Machine-learning estimates, not calculations

Formula  Method  Remark  Work of separation [J/m^2]
B₂₇-TiB(001)/cubic CdS(100) stack  ML-r2SCAN+rVV10  this method failed a lab check: work of separation  2.8
monoclinic Nb₂O₅(100)/4H SiC(112̄0) stack  ML-r2SCAN+rVV10  -  2.5